Machine-learning estimates, not calculations

TaC(100) [Fm-3m] deposited on CaCd2Sb2(10-11) [P-3m1] was studied in surrogate r2SCAN+rVV10 (remark: this method failed a lab check: work of separation), where its interface separation energy equals 0.8 J/m².